{"formula": "LaAuAl5", "sg": "P4/mmm", "xc": "ML-DFT (r2SCAN)", "estimated band-gap energy [eV]": 0.00}
{"formula": "(100)-oriented CuMgPdSi surface", "sg": "No. 216", "xc": "ML-DFT (r2SCAN)", "E_vac − EF [eV]": 4.12}
{"formula": "GaPt6Zr", "sg": "No. 123", "case": "Ga and Pt on each other's sites, charge: 0", "xc": "ML-DFT (r2SCAN)", "E_f (close antisite pair) [eV]": 1.33}
{"formula": "As16CaMn3Pb4S32", "sg": "No. 160", "xc": "ML-hybrid DFT (HSE06)", "estimated band-gap energy [eV]": 1.86}
{"formula": "Li2ZrO3 (lithium metazirconate)", "sg": "No. 15", "case": "(10-1) surface", "xc": "ML-DFT (r2SCAN)", "ionization potential (IP) [eV]": 5.74}
{"formula": "B18Co28Ge3", "sg": "No. 139", "xc": "ML-DFT (r2SCAN)", "estimated band-gap energy [eV]": 0.00}
{"formula": "half-Heusler YPtSb (100) covered by marcasite-type CuSe2 (010)", "xc": "ML-r2SCAN+rVV10 with HSE06 band edges", "remark": "this method failed a lab check", "electron barrier height [eV]": 0.78}
{"formula": "MgMo2", "sg": "No. 194", "xc": "ML-DFT (r2SCAN)", "estimated band-gap energy [eV]": 0.00}
{"formula": "thoreaulite (O6SnTa2)", "case": "substitutional chlorine impurity at the oxygen site, in the growth regime where the defect forms most readily", "xc": "ML-r2SCAN with HSE06 band edges", "remark": "further charges may be stable", "defect formation enthalpy with the Fermi energy at midgap [eV]": 1.71}
{"formula": "Co4O12Sr3Y2", "sg": "No. 62", "case": "antisite strontium on the cobalt sublattice, in the growth regime where the defect forms most readily", "xc": "ML-r2SCAN with HSE06 band edges", "remark": "further charges may be stable", "defect formation enthalpy with the Fermi energy at midgap [eV]": 3.33}
{"formula": "(112)-oriented Er2HRe3 surface", "sg": "No. 119", "xc": "ML-DFT (r2SCAN)", "E_vac − EF [eV]": 3.52}
{"formula": "(100)-oriented Li3Te4V surface", "sg": "No. 215", "xc": "ML-r2SCAN+rVV10", "ionization potential (IP) [eV]": 4.64}